Surrogate-model predictions

Q: What does surrogate r2SCAN+rVV10 give for the Na3AgO2(011) [Ibam]/Sr2TiO4(110) [I4/mmm] interface?
A: The work per unit area to separate the interface into two free surfaces is 1.1 J m⁻².